{"formula": "LuCo3Rh2 intermetallic", "sg": "No. 191", "xc": "ML-r2SCAN", "largest atom-resolved magnetic moment [μB]": 1.99}